* orthorhombic BaYIn7Ge2PN9 (Pna21, orthorhombic): ML-DFT-HSE06 estimated E_g^dir 1.39 eV